| Crystal | Method | Remark | Result |
|---|---|---|---|
| MgTiOxNy glass (Mg:Ti = 65:35, O:N = 78:22) | an ML model of a learned potential | - | density (d) 3.58 g/cm3 |
| ZnO(0001) with a Hf2Au overlayer | ML-r²SCAN with HSE06 band edges | this method failed a lab check | Schottky barrier height for electrons -0.44 eV |